Sb4As2Pd2Pt (space group #123) by ML-r2SCAN+rVV10 → imaginary dielectric function ε_2 (interband only) at 5 eV 6.21